Surrogate-model predictions

| Formula | Theory | Remark | Work of separation per unit area [J/m2] |
|---|---|---|---|
| Cmcm FeAl6(100) on F-43m ScPdSb(110) | ML-estimated r²SCAN+rVV10 | this method failed a lab check: work of separation | 2.22 |